Rough figures, taken from calculations and perturbed at random.

With approximate r²SCAN, the segregation energy (from the interior of Si) for Bi replacing Ge or Si at the interface between Si0.75Ge0.25 and the Si(001) substrate (0.84×10¹⁴ per cm²) (remark: the alloy is an ordered stand-in) is about -0.10 eV.
If approximate HSE is used for substitutional Bi on Ge or Si sites at the Si/Si0.75Ge0.25(001) heterointerface (1.66×10¹⁴ per cm²) (remark: the alloy is an ordered stand-in), the resulting segregation energy (from the interior of Si0.75Ge0.25) is 0.04 eV.
In approximate r²SCAN, the segregation energy (from the interior of Ge) associated with Se substituting for Ge at the interface between GaAs and the Ge(001) substrate (0.78×10¹⁴ per cm²) is about -0.44 eV.
Method: approximate HSE; property: segregation energy (from the interior of Si); structure: a substitutional Tl impurity (Ge or Si site) at the Ge-on-Si(111) interface (1.95×10¹⁴ per cm²); value: about -0.35 eV.
Turning to substitutional In on Ge or Si sites at the Si/Si0.75Ge0.25(001) heterointerface (0.83×10¹⁴ per cm²) (remark: the alloy is an ordered stand-in), the approximate r²SCAN segregation energy (from the interior of Si0.75Ge0.25) amounts to 0.05 eV.
For the segregation energy (from the interior of Si0.5Ge0.5) of Te replacing Ge or Si at the interface between Si0.5Ge0.5 and the Si(001) substrate (1.69×10¹⁴ per cm²) (remark: the alloy is an ordered stand-in), approximate r²SCAN yields about -0.1 eV.
The approximate r²SCAN functional places the segregation energy (from the interior of In0.5Ga0.5P) for the Sb-on-As or Sb-on-P substitutional defect at the interface of In0.5Ga0.5P on (001) GaAs (0.78×10¹⁴ per cm²) at -0.3 eV.
Evaluating the segregation energy (from the interior of Si0.75Ge0.25) for the Si0.75Ge0.25/Si(001) interface containing H interstitials (1.69×10¹⁴ per cm²) (remark: the alloy is an ordered stand-in) with approximate r²SCAN gives 0.00 eV.
Here the segregation energy (from the interior of AlN) for the In-on-Al or In-on-Ga substitutional defect at the interface of AlN on (0001) GaN (2.85×10¹⁴ per cm²) is given by approximate HSE as about 0.00 eV.
Entry for substitutional Bi on the As site at the AlAs/GaAs(001) interface (0.78×10¹⁴ per cm²): approximate r²SCAN segregation energy (from the interior of GaAs) = -0.01 eV.
